Estimated by a model fitted to DFT

1. Cmcm TaB(010) on I4/mmm ZrH2(112): ML-estimated r2SCAN+rVV10 W_sep 4.33 J m⁻²
2. AlP(110) on top of NdGaO3(110): ML-estimated r2SCAN+rVV10 W_sep 1.57 J m⁻²
3. Zr2InN(0001) on top of HfIr3(111): ML-estimated r2SCAN+rVV10 W_sep 5.35 J m⁻²
4. P63/mmc Ta2GaC(0001) on P63/mcm Zr5Si3(0001): ML-estimated r2SCAN+rVV10 W_sep 4.55 J m⁻²
5. NbTe2(20-1) on top of Hf3Si2(110): ML-estimated r2SCAN+rVV10 W_sep 2.63 J m⁻²
6. Bi4Se3(0001) on top of Mg2PN3(100): ML-estimated r2SCAN+rVV10 (remark: this method failed a lab check: work of separation) W_sep 0.52 J m⁻²
7. Ni3Sn4(100) on top of Mo(110): ML-estimated r2SCAN+rVV10 W_sep 3.54 J m⁻²
8. Cu(111) on top of Zr2Si(001): ML-estimated r2SCAN+rVV10 W_sep 3.35 J m⁻²